A fitted model's guesses (not calculations):

We ran ML-r2SCAN with HSE06's shift on amorphous Si22Ti74Se4 (remark: a learned potential made the glass; this method failed a lab check) and found that its predicted Tauc gap is 2.98 eV.

We ran ML-r2SCAN with HSE06's shift on amorphous Al63Ge25Zr12 oxide (remark: a learned potential made the glass; this method failed a lab check) and found that its predicted Tauc gap is 5.17 eV.

When amorphous Te-Sb-Ge-Ga (11 at.% Sb, 6 at.% Ge and 2 at.% Ga, balance Te) is calculated with ML-r2SCAN with HSE06's shift (remark: a learned potential made the glass; this method failed a lab check), the predicted Tauc gap is 0.53 eV.

When amorphous Si82B9Al9 oxide is calculated with ML-r2SCAN with HSE06's shift (remark: a learned potential made the glass; this method failed a lab check), the predicted Tauc gap is 7.64 eV.

When amorphous Sn64W25In11 oxide is calculated with ML-r2SCAN with HSE06's shift (remark: a learned potential made the glass; this method failed a lab check), the predicted Tauc gap is 3.38 eV.

When amorphous Ge-Se-S (34 at.% Se and 8 at.% S, balance Ge) is calculated with ML-r2SCAN with HSE06's shift (remark: a learned potential made the glass; this method failed a lab check), the predicted Tauc gap is 0.60 eV.

When amorphous tin titanium magnesium oxide (Ti/(Sn+Ti+Mg) = 0.22, Mg/(Sn+Ti+Mg) = 0.19) is calculated with ML-r2SCAN with HSE06's shift (remark: a learned potential made the glass; this method failed a lab check), the predicted Tauc gap is 3.41 eV.

When amorphous zirconium lanthanum hafnium oxide (La/(Zr+La+Hf) = 0.27, Hf/(Zr+La+Hf) = 0.15) is calculated with ML-r2SCAN with HSE06's shift (remark: a learned potential made the glass; this method failed a lab check), the predicted Tauc gap is 5.22 eV.

When amorphous As40Ta32Se28 is calculated with ML-r2SCAN with HSE06's shift (remark: a learned potential made the glass; this method failed a lab check), the predicted Tauc gap is 1.85 eV.

We ran ML-r2SCAN with HSE06's shift on amorphous Ge84N16 oxynitride with 50% N (remark: a learned potential made the glass; this method failed a lab check) and found that its predicted Tauc gap is 3.54 eV.

We ran ML-r2SCAN with HSE06's shift on amorphous hafnium barium phosphorus oxide (Ba/(Hf+Ba+P) = 0.2, P/(Hf+Ba+P) = 0.17) (remark: a learned potential made the glass; this method failed a lab check) and found that its predicted Tauc gap is 5.73 eV.

We ran ML-r2SCAN with HSE06's shift on amorphous silicon aluminum titanium oxide (Al/(Si+Al+Ti) = 0.18, Ti/(Si+Al+Ti) = 0.11) (remark: a learned potential made the glass; this method failed a lab check) and found that its predicted Tauc gap is 4.67 eV.

When amorphous Ta-Sr-Sb-As (35 at.% Sr, 19 at.% Sb and 9 at.% As, balance Ta) is calculated with ML-r2SCAN with HSE06's shift (remark: a learned potential made the glass; this method failed a lab check), the predicted Tauc gap is 2.12 eV.

When amorphous N52Al48 oxynitride with 27% N is calculated with ML-r2SCAN with HSE06's shift (remark: a learned potential made the glass; this method failed a lab check), the predicted Tauc gap is 4.09 eV.

When amorphous titanium barium niobium gallium oxide (Ba/(Ti+Ba+Nb+Ga) = 0.27, Nb/(Ti+Ba+Nb+Ga) = 0.13, Ga/(Ti+Ba+Nb+Ga) = 0.06) is calculated with ML-r2SCAN with HSE06's shift (remark: a learned potential made the glass; this method failed a lab check), the predicted Tauc gap is 4.38 eV.

We ran ML-r2SCAN with HSE06's shift on amorphous boron hafnium oxide (B0.82Hf0.18O1.59) (remark: a learned potential made the glass; this method failed a lab check) and found that its predicted Tauc gap is 6.57 eV.